Estimates, from a fitted model

Columns: ML-estimated c-axis lattice constant [nm]; ML-estimated thermal conductivity [W/m·K]; ML-estimated polycrystalline bulk modulus [GPa]; ML-estimated enthalpy of formation [eV per atom]
SmMgBi (P-62m), 0.572 2.0 54 -0.72
ZnTeO4 (#82), 0.843 7.7 89 -1.3
LiAlEuP2 (#139), 0.886 3.9 54 -1.1
CoTa1.7Nb0.3O6 (#136), 0.908 3.0 205 -2.7
Ag0.8Cd0.2 (P63/mmc), 0.509 200 93 -0.03
Sr2Ni0.15Co0.85Ag2Se2O2 (#139), 2.057 1.3 64 -1.5
SiSnSe (#129), 0.889 13 53 -0.27
GeO9Ru2Sr3 (#87), 1.046 2.3 167 -2.3
GdPdP (#189), 0.558 7.2 110 -1.3
Fe11GaEr (#139), 0.504 14 136 -0.10
Nb3Rb3B2O12 (#189), 0.544 1.9 123 -2.7
LuMn6Ga1.3Ge4.7 (#191), 0.766 4.1 120 -0.31
Al0.8Fe0.2F2.62O0.49H0.49 (#167), 1.444 3.5 63 -3.1
Bi2Cu3Nd (#164), 0.725 16 74 -0.34
PPdRuZn3 (#191), 0.628 12 144 -0.46
MnHoSb (#189), 0.4661 3.1 69 -0.74
CuNdMnAs2 (#164), 0.689 2.5 68 -0.8
LiCoMo2O8 (#164), 0.661 2.3 58 -1.9
AuNi4P2 (P42/mnm), 0.4743 14 185 -0.42
KNi2O2 (I4/mmm), 1.289 5.3 63 -1.2
Sc0.08Ti0.92O1.9259 (#137), 0.800 4.3 185 -3.3
Pd52Ga44Sm15 (#187), 0.549 20 124 -0.8
Ti3PS4Br (#186), 1.077 2.0 41.6 -1.4
MoTe0.08Se1.92 (#194), 1.475 22 46.8 -0.77